Compound & Symmetry & Functional & Formation energy per atom [eV atom⁻¹] \\
\hline
Cu$_{2}$Ge (copper germanide) & Fm$\bar{3}$m, #225 & ML-r²SCAN & 0.1 \\
Ni$_{2}$TiO$_{4}$ (nickel titanium oxide) & I4$_{1}$/a, #88 & ML-r2SCAN+U & -2.1 \\